Surrogate-model predictions

formula & symmetry & case & functional & result \\
\hline
rhombohedral perovskite lanthanum aluminum oxide & - & C-vacancy pair (C$_{La}$–V$_{Al}$) & ML-HSE06 & binding energy (positive if they attract) (Fermi level at the valence band's top) 0.15 eV \\
LiTaO3 & R3c & S migration by the vacancy mechanism, rhombohedral, on O's site, paired with a vacancy of O, charge 0 & surrogate r2SCAN & migration barrier 3.38 eV \\